Rough figures, taken from calculations and perturbed at random

HfO2 (Pca21), first-neighbour pair formed by the Sc_Hf substitutional defect and one N atom in place of a host O atom; approximate HSE06; charge-neutral pair binding energy 1.4 eV
wurtzite GaN, Mg on Ga's site next to interstitial H; approximate HSE06; binding energy in the neutral charge state 4.47 eV
bulk hexagonal BN, Si on the B site beside Mg in place of one B atom; approximate HSE06; energy gain upon Mg_B(0) + Si_B(+1) → Mg_B–Si_B(+1) 1.16 eV
rutile SnO2 (P42/mnm), nearest-neighbor pair of interstitial H and F replacing an O atom; approximate HSE06; neutral-state association energy -0.2 eV
bulk 2H-MoS2, nearest-neighbour pair of the P-on-S substitution and the C_S substitutional defect; approximate HSE06; neutral binding energy 0.39 eV
bixbyite In2O3 (Ia-3), Mg_In-Zn_In pair; approximate HSE06; pair binding energy for a Fermi level at the conduction band's bottom -0.85 eV
ZB GaAs, Ga replacing an As atom paired with an In_Ga substitution; approximate HSE06; binding energy for E_F pinned at mid-gap -0.02 eV
wurtzite AlN, boron replacing an aluminum atom paired with magnesium on the aluminum site; approximate HSE06; E_B (neutral) 0.54 eV